# Approximate values from a learned model for materials that may not exist

Within ML-r2SCAN+rVV10, a (11-20) slab of YZr$_{2}$Co$_{2}$NiSb$_{3}$ [P3m1, #156] is found to have an ionisation energy of 4.05 eV.
Within ML-r²SCAN, Mg$_{2}$Ni$_{5}$B$_{4}$ [C2/m, #12] is found to have a bulk modulus K of 171 GPa.
N and O on each other's sites in Sr(OCN)2 [C2/c] (charge: 0) was studied in ML-r²SCAN, where its energy required to interchange two atoms on nearby lattice sites equals 2.57 eV.
amorphous B62Si38 oxynitride with 6% N was studied in ML-r2SCAN+rVV10 (remark: a learned potential made the glass), where its elastic modulus equals 39.5 GPa.